{"compound": "Cmc21 Gd3GaO6(110) on F-43m InP(100)", "method": "ML-r²SCAN+rVV10 with HSE06 band edges", "remark": "4f levels left out", "valence offset (film less substrate) [eV]": -2.3}
{"compound": "Hg2AgBS4", "space_group": "I-4, #82", "method": "ML-r²SCAN+rVV10", "remark": "without LO-TO splitting", "highest zone-center phonon frequency [cm-1]": 597}
{"compound": "Fm-3m NaF(100) on R-3m RbTmO2(0001)", "method": "ML-r²SCAN+rVV10 with HSE06 band edges", "remark": "4f levels left out", "valence offset (film less substrate) [eV]": -6.2}
{"compound": "ScCaAg2S4", "space_group": "I-4, #82", "method": "ML-DFT (r2SCAN)", "formation energy [eV/atom]": -1.2}